Surrogate-model predictions:

[ML-r2SCAN with HSE06's shift] amorphous Si₀.₉B₀.₁O₁.₇₈N₀.₁₁₄ (remark: a learned potential made the glass; this method failed a lab check): predicted optical gap E_opt from Tauc extrapolation = 7.09 eV
[ML-r²SCAN] a-ZrO₂ with a Be₃Si overlayer (remark: a learned potential made the glass; this method failed a lab check): gate electrode EWF = 3.63 eV
[ML-r2SCAN on a learned potential's paths] V₅Se₄S₄ (space group P1̄), Vac_S migration, path: the easiest: migration energy ΔEm = 1.43 eV
[ML-r2SCAN with hybrid band edges] 4H-SiC with an a-Zr₀.₈La₀.₂O₁.₉ overlayer (remark: a learned potential made the glass; this method failed a lab check): electron injection barrier = 0.32 eV
[ML-HSE06] Mg3Ga4CuAu16 (space group C2/m): predicted Eg = 0.00 eV
[ML-HSE06] Cu₂ZnSnOS₃ (space group P1), Cu vacancy (remark: further charges may be stable): (0/1-) charge transition level above the VBM = 0.08 eV
[ML-RPBE] Mn₃Rh₃Pt₂ (space group Cmmm), (221) surface plane: ΔE_C (RPBE) = 1.72 eV
[ML-r2SCAN+rVV10] amorphous Te76Ti24 oxide (remark: a learned potential made the glass): Young's modulus E = 52.8 GPa
[ML-r2SCAN+rVV10 with HSE06 band edges] Fm-3m PbSe(100) on P63mc CdS(11-20): VBO (PbSe relative to CdS) = 1.49 eV
[ML-r2SCAN+rVV10] nickel(001) bonded to lithium carbonate (001) (zabuyelite type) (remark: this method failed a lab check): W_sep = 0.54 J m-2
[ML-r2SCAN+rVV10] C₁₂H₁₆O₆ (space group P1̄): me* = 5.4 m_e
[ML-r²SCAN] CePd₂Sn₄ (space group Cmcm): E_f = -0.59 eV/atom
[ML-r2SCAN+rVV10] La₆Ti₃HgTeS₁₄ (space group P3), absolute temperature 300 K: lattice thermal conductivity κl in the absence of isotopic disorder = 0.98 W/mK
[ML-r2SCAN+rVV10 with HSE06 band edges] tantalum(110) bonded to strontium molybdate (112) (scheelite type): n-SBH = 0.74 eV
[ML-r2SCAN+rVV10] BaMg4In3 (space group P42/mmc): shear modulus G = 24.9 GPa
[ML-r2SCAN+rVV10] KLaS₂ (space group R3̄m), (101̄1) surface plane, from the bulk band edges: VBM depth below vacuum = 4.98 eV